{"compound": "CaAl6O10", "space_group": "Cm", "method": "ML-r2SCAN + spin-orbit coupling", "r²SCAN energy gap with spin-orbit interaction [eV]": 4.9}
{"compound": "Zr3Fe10Pt5", "space_group": "P3121, No. 152", "method": "ML-DFT-r2SCAN", "R(650 nm) [%]": 58}